Surrogate-model predictions for known or invented materials (not simulated directly).

ML-DFT (r2SCAN) run on monoclinic Cd2Ga2O3 in #8 finished: electronic density of states at the Fermi level N(E_F) = 0.067 per eV per atom
ML-r2SCAN+rVV10 run on orthorhombic Pr12Sb8As3P in #35 finished: electronic density of states at the Fermi level N(E_F) = 0.126 per eV per atom
ML-DFT (r2SCAN) run on Ce5SnN3 in I4/mmm finished: electronic density of states at the Fermi level N(E_F) = 0.98 per eV per atom
ML-DFT (r2SCAN) run on cubic La2AgGe3Au2 in #221 finished: electronic density of states at the Fermi level N(E_F) = 0.356 per eV per atom
ML-r2SCAN+rVV10 run on monoclinic VTlP in #11 finished: electronic density of states at the Fermi level N(E_F) = 0.483 per eV per atom
ML-DFT (r2SCAN) run on Li6Co4Ag9H20O6 in Cm finished: electronic density of states at the Fermi level N(E_F) = 0.085 per eV per atom
ML-DFT (r2SCAN) run on tetragonal Zr5Cu4Pt in #123 finished: electronic density of states at the Fermi level N(E_F) = 0.75 per eV per atom
ML-DFT (r2SCAN) run on trigonal Mn7Ga4Ni36Pd in #162 finished: electronic density of states at the Fermi level N(E_F) = 0.566 per eV per atom